Within an ML model of a learned potential, amorphous Si31S62Te7 is found to have a density ρ of 1.90 g/cc.
The (10-1) surface of monoclinic bismuth manganese fluoride BiMnF6 (P21, #4) was studied in ML-r²SCAN, where its surface energy equals 0.27 J/m2.
The (10-12) surface of trigonal rubidium yttrium magnesium bromide RbYMgBr6 (P-31c, #163) was studied in ML-r²SCAN+rVV10, where its E_vac − E_VBM equals 7.03 eV.
Within ML-r²SCAN+rVV10 with HSE06 band edges, W2C(010) on Ca2TiTe4(001) (I4/mmm) (remark: this method failed a lab check) is found to have an Ec − EF at the interface of -0.13 eV.